Predictions of a model fitted to DFT (not calculations):

We ran ML-r²SCAN+rVV10 on non-crystalline Hf0.61Al0.39O0.722N0.722 (remark: a learned potential made the glass) and found that its E-modulus is 169 GPa.

We ran ML-r²SCAN+rVV10 on amorphous Sc92N8 at 2.503 g/cm³ (remark: a learned potential made the glass) and found that its E-modulus is 73 GPa.

We ran ML-r²SCAN+rVV10 on non-crystalline 41.8Al2O3–41.1HfO2–17ZrO2 (mol%) (remark: a learned potential made the glass) and found that its E-modulus is 152 GPa.

When non-crystalline Sn60N37H3 (2.479 g/cc) is calculated with ML-r²SCAN+rVV10 (remark: a learned potential made the glass), the E-modulus is 87 GPa.

When non-crystalline Si0.73B0.27O1.333N0.354 is calculated with ML-r²SCAN+rVV10 (remark: a learned potential made the glass), the E-modulus is 78 GPa.

We ran ML-r2SCAN on a-Ta83Ni17 (remark: a learned potential made the glass; the modulus is about 15% above a fully relaxed glass's) and found that its E-modulus is 139 GPa.

When non-crystalline Si31Sc10Te34S25 is calculated with ML-r²SCAN+rVV10 (remark: a learned potential made the glass), the E-modulus is 22.7 GPa.

We ran ML-r²SCAN+rVV10 on amorphous Si58C21N21 at 2.608 g/cm³ (remark: a learned potential made the glass) and found that its E-modulus is 196 GPa.

We ran ML-r²SCAN+rVV10 on non-crystalline 72.2SiO2–16.7TiO2–7.2B2O3–3.9Al2O3 (mol%) (remark: a learned potential made the glass) and found that its E-modulus is 59 GPa.

When non-crystalline Y0.71B0.29O0.982N0.345 is calculated with ML-r²SCAN+rVV10 (remark: a learned potential made the glass), the E-modulus is 101 GPa.

When amorphous Sn46Al24Zn15Ge15 oxide is calculated with ML-r²SCAN+rVV10 (remark: a learned potential made the glass), the E-modulus is 123 GPa.

When non-crystalline 67.8HfO2–9.3Al2O3–13.1ZrO2–9.8TiO2 (mol%) is calculated with ML-r²SCAN+rVV10 (remark: a learned potential made the glass), the E-modulus is 148 GPa.

When non-crystalline 39.4Bi2O3–48.5MgO–12.1Ta2O5 (mol%) is calculated with ML-r²SCAN+rVV10 (remark: a learned potential made the glass), the E-modulus is 67 GPa.

When amorphous La37Si37B26 oxide is calculated with ML-r²SCAN+rVV10 (remark: a learned potential made the glass), the E-modulus is 68 GPa.

We ran ML-r²SCAN+rVV10 on non-crystalline Sb26Ge7Se67 (remark: a learned potential made the glass) and found that its E-modulus is 17.9 GPa.

We ran ML-r2SCAN on amorphous W47B40Nb13 (remark: a learned potential made the glass; the modulus is about 15% above a fully relaxed glass's) and found that its E-modulus is 295 GPa.

We ran ML-r²SCAN+rVV10 on amorphous Si75Al19Mg6 oxide (remark: a learned potential made the glass) and found that its E-modulus is 75 GPa.

We ran ML-r²SCAN+rVV10 on amorphous Hf71Ti20Zr9 oxide (remark: a learned potential made the glass) and found that its E-modulus is 145 GPa.

When non-crystalline Ge65Ga7Te28 is calculated with ML-r²SCAN+rVV10 (remark: a learned potential made the glass), the E-modulus is 52.3 GPa.

We ran ML-r²SCAN+rVV10 on non-crystalline Se56Te44 (remark: a learned potential made the glass) and found that its E-modulus is 16.2 GPa.

When non-crystalline 56.2SiO2–31.5HfO2–12.4Al2O3 (mol%) is calculated with ML-r²SCAN+rVV10 (remark: a learned potential made the glass), the E-modulus is 90 GPa.

When non-crystalline Ge27Sn15S38Te20 is calculated with ML-r²SCAN+rVV10 (remark: a learned potential made the glass), the E-modulus is 25.1 GPa.

We ran ML-r²SCAN+rVV10 on amorphous Zr31Se69 (remark: a learned potential made the glass) and found that its E-modulus is 39.4 GPa.

When amorphous As13Ge2Sb4Se81 is calculated with ML-r²SCAN+rVV10 (remark: a learned potential made the glass), the E-modulus is 13.3 GPa.

We ran ML-r²SCAN+rVV10 on non-crystalline 72TiO2–28ZrO2 (mol%) (remark: a learned potential made the glass) and found that its E-modulus is 129 GPa.

We ran ML-r²SCAN+rVV10 on non-crystalline 55.9HfO2–24.2Lu2O3–19.9SiO2 (mol%) (remark: a learned potential made the glass) and found that its E-modulus is 123 GPa.

We ran ML-r²SCAN+rVV10 on amorphous La79Mo21 oxide (remark: a learned potential made the glass) and found that its E-modulus is 73 GPa.

We ran ML-r²SCAN+rVV10 on non-crystalline 38.6Ta2O5–48.5TeO2–12.9B2O3 (mol%) (remark: a learned potential made the glass) and found that its E-modulus is 68 GPa.

When non-crystalline 42.9In2O3–44.3SiO2–12.9ZnO (mol%) is calculated with ML-r²SCAN+rVV10 (remark: a learned potential made the glass), the E-modulus is 93 GPa.

We ran ML-r²SCAN+rVV10 on non-crystalline As7Ge6Te58S29 (remark: a learned potential made the glass) and found that its E-modulus is 18.1 GPa.

When amorphous In93Ni7 oxynitride with 61% N is calculated with ML-r²SCAN+rVV10 (remark: a learned potential made the glass), the E-modulus is 97 GPa.

When non-crystalline 48Ta2O5–26Nb2O5–26La2O3 (mol%) is calculated with ML-r²SCAN+rVV10 (remark: a learned potential made the glass), the E-modulus is 80 GPa.